Machine-learning estimates, not calculations

compound	method	remark	interface separation energy [J/m²]
orthorhombic Cu₂SnTe₃(010) on top of tetragonal Cu₂CdSiTe₄(103)	estimated r2SCAN+rVV10	this method failed a lab check: work of separation	0.4